Estimated by a model fitted to DFT

When a pair made of vanadium in an interstitial position and Cu in an interstitial position in baddeleyite-type HfO₂ is calculated with estimated DFT-HSE06, the binding energy (positive if they attract) (Cu_i(+2) + vanadium_i(+3) → Cu_i–vanadium_i(+5)) is -1.02 eV.